This document contains no calculations or measurements, only machine-learned estimates of what each named method would give. Some random noise has been added.

Based on surrogate HSE06, the neutral binding energy (referenced to the two isolated neutral defects, positive if pairing is favoured) for the nearest-neighbour configuration of interstitial B and substitutional N on the Ge site in Ge (Fd-3m) is estimated at 3.90 eV.
The defect-pair binding energy for the first-neighbour pair formed by one Sn atom in place of a host Si atom and Sb occupying one Ge site in SiGe, ordered as zinc blende (the real alloy is random) (remark: all defects neutral), according to surrogate HSE06, is 0.7 eV.
Within surrogate HSE06, the interstitial trapping energy (energy before capture minus energy after, neutral charge states throughout) for a vacancy whose nearest neighbours include two B in germanium after capturing one Cl atom in an interstitial position comes to 4.18 eV.
The table lists the surrogate HSE06 total vacancy-dopant binding energy for a single S2GaV defect in silicon (remark: all defects neutral) as 7.25 eV.
